Estimated by a model fitted to DFT

With ML-estimated DFT-HSE06, we obtain for Te on O's site next to Zr on Ga's site in β-Ga2O3 (C2/m) (remark: shallow levels aren't counted) a (5+/3+) thermodynamic transition level above the valence band edge of 0.64 eV.
With surrogate DFT-HSE06, we obtain for an aluminum–hafnium defect pair (Al_Hf–Hf_i) in ferroelectric orthorhombic HfO2 (remark: shallow levels aren't counted) a (3+/2+) thermodynamic transition level above the valence band edge of 4.05 eV.
With surrogate DFT-HSE06, we obtain for a fluorine–gallium defect pair (F_i–Ga_i) in GaN (gallium nitride) (remark: shallow levels aren't counted) a (2+/0) thermodynamic transition level above the valence band edge of 2.57 eV.
Calculations on Na on C's site next to interstitial O in 4H-SiC (P63mc) with ML-predicted DFT-HSE06 (remark: shallow levels aren't counted) yield a (0/−) thermodynamic transition level above the valence band edge of 1.69 eV.
With ML-DFT-HSE06, we obtain for a rhenium–yttrium defect pair (Re_Zr–Y_Zr) in monoclinic O2Zr (P2_1/c, #14) (remark: shallow levels aren't counted) a (2−/3−) thermodynamic transition level above the valence band edge of 5.06 eV.
Calculations on a strontium–zinc defect pair (Sr_O–Zn_Sr) in antiferrodistortive O3SrTi with ML-DFT-HSE06 (remark: shallow levels aren't counted) yield a (6+/4+) thermodynamic transition level above the valence band edge of 0.91 eV.
Calculations on the germanium–vacancy pair (Ge_C–V_C) in cubic diamond (C) with ML-predicted DFT-HSE06 (remark: shallow levels aren't counted) yield a (+/0) thermodynamic transition level above the valence band edge of 0.3 eV.
With surrogate DFT-HSE06, we obtain for a carbon–nitrogen defect pair (C_O–N_O) in cubic O3Y2 (Ia-3, #206) (remark: shallow levels aren't counted) a (+/0) thermodynamic transition level above the valence band edge of 3.79 eV.
Calculations on an yttrium–vacancy defect pair (Y_Ga–V_P) in GaP (gallium phosphide) with ML-estimated DFT-HSE06 (remark: shallow levels aren't counted) yield a (2−/3−) thermodynamic transition level above the valence band edge of 2.11 eV.
Calculations on a copper–titanium defect pair (Cu_Hf–Ti_Zr) in ordered Hf0.5Zr0.5O2 (Pc, #7) (ordered alloy structure) with ML-DFT-HSE06 (remark: shallow levels aren't counted) yield a (2−/3−) thermodynamic transition level above the valence band edge of 2.85 eV.
Calculations on an aluminum–sodium defect pair (Al_Zn–Na_i) in zinc-blende SZn (F-43m, #216) with ML-predicted DFT-HSE06 (remark: shallow levels aren't counted) yield a (2+/0) thermodynamic transition level above the valence band edge of 3.29 eV.
With ML-DFT-HSE06, we obtain for Ge on B's site next to interstitial Ni in BN (F-43m) (remark: shallow levels aren't counted) a (0/−) thermodynamic transition level above the valence band edge of 5.02 eV.